Learned estimates of DFT results for real and hypothetical materials

the LaIr5/GaP(001) interface was studied in ML-r2SCAN with HSE06 band edges (remark: this method failed a lab check), where its Schottky barrier Φn equals 1.11 eV.
Within ML-r²SCAN, Nb2Ir2In (P4/mbm, No. 127) is found to have a free-carrier plasma frequency of 3.81 eV.
Within ML-r²SCAN, the La_Y–Y_La double antisite in LaY (Pmmn, No. 59) (charge: 0) is found to have a formation energy of a pair of neighbouring anti-site defects of 0.09 eV.
Within ML-r2SCAN with HSE06 band edges, a Co dopant on a Zn site in ZnAlAsSe (R3m, No. 160) (defect formation energy minimized over growth conditions) (remark: further charges may be stable) is found to have a formation energy ΔEf with the Fermi level at the center of the bandgap of 0.76 eV.
Within ML-r2SCAN+rVV10, CuAl2(110) on RbBr(100) (remark: this method failed a lab check) is found to have a work of separation of 0.31 J/m^2.
Within an ML model of a learned potential, glassy Si17.7Sr16.6Ta5.1O52.1N8.5 is found to have a ρ of 4.22 g cm⁻³.
I-4 Cu2ZnSnS4(100) on Pnna BiNbO4(010) was studied in ML-r2SCAN+rVV10 with HSE06 band edges, where its valence band offset (Cu2ZnSnS4 relative to BiNbO4) equals 0.31 eV.
Mg4InCoCu2Sn (P2/m) was studied in ML-r²SCAN, where its shear modulus of elasticity equals 34.8 GPa.
Within ML-HSE06 + spin-orbit coupling, In0.5Ga0.5As/In0.375Al0.625As0.6875Sb0.3125 on In0.5Al0.25Ga0.25As0.3125P0.6875(001) (remark: this method failed a lab check) is found to have a valence band offset (In0.5Ga0.5As relative to In0.375Al0.625As0.6875Sb0.3125) of -0.17 eV.
MnRh (P4/mmm) was studied in ML-r²SCAN, where its average linear thermal expansivity at T = 300 K equals 11.0 ppm/K.
Within ML-r²SCAN, Y12Co6Bi (Im-3) is found to have an estimated bandgap energy of 0.00 eV.
Within ML-r2SCAN+rVV10, monolayer α-In2Se3 (tetrahedral In down) on In(001) is found to have an energy per unit area to separate the interface into unrelaxed slabs of 0.29 J/m^2.
A neutral O vacancy in C4H14N3O12S2Tb (P-1) (O-rich) was studied in ML-HSE, where its formation energy equals 2.45 eV.
Within ML-r²SCAN, ordered YIn1.5Al1.5 (Pmmm, No. 47) is found to have an E_form of -0.44 eV per atom.
The (10-1) surface plane of Au6GaSn2 (C2/m, No. 12) was studied in ML-r²SCAN, where its surface formation energy equals 0.58 J/m^2.
Within ML-RPBE, the (20-21) surface of YIr2Si (P63/mmc) is found to have a ΔE_H (RPBE) of -0.75 eV.
glassy germanium-tellurium-sulfur (26 at.% Ge, 69 at.% Te and 5 at.% S) was studied in ML-r2SCAN with HSE06's shift (remark: a learned potential made the glass; this method failed a lab check), where its estimated Tauc bandgap Eg equals 0.60 eV.
Within ML-GGA-PBEsol, YIr4Zr2 (Pnma, No. 62) is found to have an electron-phonon resistivity at 300 K of 79 μΩ·cm.
Within ML-r²SCAN, a neutral O vacancy in SrSc3Zr2Ru2O12 (P1, No. 1) (O-rich regime) is found to have a formation energy of 4.81 eV.
Within ML-r²SCAN, a-SiO2/(Nb,Yb)Ox/a-HfO2 (Nb:Yb = 50:50 in the interlayer) (remark: a learned potential made the glass; this method failed a lab check; the HfO2 is largely crystalline) is found to have a threshold-voltage change (ΔVTH) of -0.084 V.
Within ML-r2SCAN+U, the Ni_Y–Y_Ni double antisite in YNiF7 (P21/c, No. 14) (charge: 0) is found to have a formation energy of a pair of neighbouring anti-site defects of 3.08 eV.
The (010) surface plane of YRh5 (Cmmm, No. 65) was studied in ML-r²SCAN, where its vacuum work function equals 4.15 eV.
Within ML-RPBE, the (001) surface of Ni6SnGe (Pmm2) is found to have a ΔE_S (RPBE) of -1.63 eV.
ScCoAs (P-62m) was studied in ML-r²SCAN, where its estimated bandgap energy equals 0.00 eV.
HfZn2 on β-Ga2O3(001) was studied in ML-r²SCAN, where its interfacial energy σ equals -1.57 J/m^2.
Within ML-r2SCAN with hybrid band edges, the a-Ta0.8Sr0.2O2.2/4H-SiC heterojunction (remark: a learned potential made the glass; this method failed a lab check) is found to have a conduction band offset (Ta0.8Sr0.2O2.2 relative to 4H-SiC) of 0.32 eV.
Within ML-r²SCAN, Ti2PdSn (P4/mmm) is found to have an E_form of -0.48 eV per atom.
Within ML-r2SCAN+rVV10, H34C29S10N2O5 (P2, No. 3) is found to have an electron band mass of 10.1 m0.
Within ML-HSE, KNaCuAsSe4 (I-4) is found to have an estimated bandgap energy of 1.44 eV.
Within ML-HSE06 + spin-orbit coupling, GaAs0.125P0.875/Al0.5Ga0.5As0.8125P0.1875 (substrate: GaAs(001)) (remark: this method failed a lab check) is found to have a valence band offset (GaAs0.125P0.875 relative to Al0.5Ga0.5As0.8125P0.1875) of 0.12 eV.
The (112) surface plane of CuIn2AsTe2 (I-4m2, No. 119) (from the bulk band edges) was studied in ML-r2SCAN+rVV10, where its ionization potential (IP) equals 4.73 eV.
Within ML-HSE, C16H18BrNO4 (P21) is found to have an estimated bandgap energy of 4.42 eV.